# Estimates from a network trained on simulations for materials that may not exist (not calculations)

We ran ML-DFT (r2SCAN) on TaIrCuAl [P31m] and found that its effective mass of electrons is 0.53 m0.

We ran ML-r2SCAN+rVV10 on HgC₄N₂H₄Cl₂ [No. 74] and found that its effective mass of electrons is 2.04 m0.

We ran ML-DFT (r2SCAN) on Bi1 Cu1 S6 Te2 [No. 15] and found that its effective mass of electrons is 0.57 m0.

When Fe1 Ir1 Li2 Lu3 O13 Pu1 [No. 2] is calculated with ML-DFT (r2SCAN), the effective mass of electrons is 5.9 m0.

We ran ML-r2SCAN+U on Br8 Na1 Ni1 Rb2 Tl1 [No. 156] and found that its effective mass of electrons is 0.60 m0.

When Sr2CuO2Se [P4/mmm] is calculated with ML-DFT (r2SCAN), the effective mass of electrons is 0.95 m0.

We ran ML-r2SCAN+rVV10 on Rb3HTe [Pm-3m] and found that its effective mass of electrons is 0.48 m0.

When Cr2 Mg1 O8 Sr1 [No. 148] is calculated with ML-DFT (r2SCAN), the effective mass of electrons is 6.9 m0.

We ran ML-r2SCAN+rVV10 on F2 H10 N15 O1 [No. 2] and found that its effective mass of electrons is 15.3 m0.

When Cu2W2SO7 [R3m] is calculated with ML-DFT (r2SCAN), the effective mass of electrons is 2.49 m0.

When Dy2 Lu1 O9 Rh3 [No. 12] is calculated with ML-DFT (r2SCAN), the effective mass of electrons is 1.88 m0.

We ran ML-r2SCAN+rVV10 on C9H10ClNO3S [P-1] and found that its effective mass of electrons is 7.3 m0.

When As1 N1 Ra6 Sb2 [No. 14] is calculated with ML-r2SCAN+rVV10, the effective mass of electrons is 0.254 m0.

When Li10Hf2U2O13 [C2/m] is calculated with ML-DFT (r2SCAN), the effective mass of electrons is 2.9 m0.

We ran ML-r2SCAN+rVV10 on Be3 O5 Zn2 [No. 36] and found that its effective mass of electrons is 0.44 m0.

We ran ML-r2SCAN+rVV10 on Br3 Na1 Rb1 Tl1 [No. 11] and found that its effective mass of electrons is 0.80 m0.

When LaGa(VO4)2 [I-4m2] is calculated with ML-r2SCAN+U, the effective mass of electrons is 1.67 m0.

When Ba3MgTaNbO9 [P3m1] is calculated with ML-DFT (r2SCAN), the effective mass of electrons is 1.11 m0.

When LiAt·H2O [Pmma] is calculated with ML-r2SCAN+rVV10, the effective mass of electrons is 0.29 m0.

We ran ML-r2SCAN+rVV10 on Br20 Li3 Mn1 Na1 Pb3 Tl8 [No. 36] and found that its effective mass of electrons is 1.20 m0.

When Dy3 Mg5 O30 Rh2 Sc6 Sr9 [No. 2] is calculated with ML-r2SCAN+U, the effective mass of electrons is 9.5 m0.

When C₁₉H₁₂OsSO [No. 10] is calculated with ML-r2SCAN+rVV10, the effective mass of electrons is 5.1 m0.

When Ba5 Ho6 S19 Si2 Zn1 [No. 7] is calculated with ML-r2SCAN+rVV10, the effective mass of electrons is 0.96 m0.

When Ga1 K2 Li3 O4 [No. 14] is calculated with ML-DFT (r2SCAN), the effective mass of electrons is 0.48 m0.

We ran ML-r2SCAN+rVV10 on Be4 S5 V1 [No. 156] and found that its effective mass of electrons is 1.79 m0.

We ran ML-DFT (r2SCAN) on Al3 O8 Pb2 Pr1 [No. 224] and found that its effective mass of electrons is 0.79 m0.

When C₂₁H₁₆O₃ [No. 4] is calculated with ML-r2SCAN+rVV10, the effective mass of electrons is 8.2 m0.

We ran ML-r2SCAN+U on Ba1 Co2 Mo5 Ni2 O20 [No. 1] and found that its effective mass of electrons is 15.5 m0.

When PaS2F [Im-3] is calculated with ML-r2SCAN+rVV10, the effective mass of electrons is 5.6 m0.

We ran ML-r2SCAN+rVV10 on Br2 I1 Rb1 [No. 166] and found that its effective mass of electrons is 0.86 m0.

When KNd2NbO6 [C2/m] is calculated with ML-DFT (r2SCAN), the effective mass of electrons is 2.57 m0.

When RhSn2(PO4)3 [R-3c] is calculated with ML-r2SCAN+U, the effective mass of electrons is 1.46 m0.